Machine-learning estimates, not calculations

Compound & Theory & Remark & Work of separation W_sep [J/m2] \\
\hline
orthorhombic PdGe (101) on orthorhombic Pt2Ge3 (001) & ML-r²SCAN+rVV10 & - & 2.27 \\
tetragonal Hf2Ge (112) on orthorhombic CsS (010) & ML-r²SCAN+rVV10 & this method failed a lab check: work of separation & 2.22 \\
cubic CdF2 (111) on cubic BeS (110) & ML-r²SCAN+rVV10 & - & 1.44 \\
cubic ZnSe (100) on tetragonal KAlF4 (001) & ML-r²SCAN+rVV10 & - & 0.2 \\
C15 MgCu2 (110) on CrB-type TaB (010) & ML-r²SCAN+rVV10 & - & 4.33 \\
Fm-3m HfN(100) on Pm-3m Ca3BiN(110) & ML-r²SCAN+rVV10 & this method failed a lab check: work of separation & 0.63 \\
cubic TbHg (110) on hexagonal Hf (10-10) & ML-r²SCAN+rVV10 & - & 2.87 \\
cubic FeCo (110) on rutile IrO2 (110) & ML-r²SCAN+rVV10 & - & 3.09 \\
hexagonal Tc (10-10) on orthorhombic CaAg (010) & ML-r²SCAN+rVV10 & - & 2.32 \\
rhombohedral Ni3C (01-12) on tetragonal Hf2Si (211) & ML-r²SCAN+rVV10 & - & 4.39 \\
orthorhombic Mo2C (101) on fcc Pb (111) & ML-r²SCAN+rVV10 & - & 2.37 \\
cementite-type Cr3C (011) on fcc Au (111) & ML-r²SCAN+rVV10 & - & 3.49 \\
monoclinic Ni3Sn4 (20-1) on rock-salt NdS (100) & ML-r²SCAN+rVV10 & - & 1.56 \\
cubic MgAu (110) on tetragonal Zr3Te (110) & ML-r²SCAN+rVV10 & - & 2.72 \\
trigonal CdAs2O6 (10-12) on cubic GaAs (110) & ML-r²SCAN+rVV10 & - & 0.71 \\
hexagonal HfB2 (0001) on trigonal MgI2 (0001) & ML-r²SCAN+rVV10 & this method failed a lab check: work of separation & 0.45 \\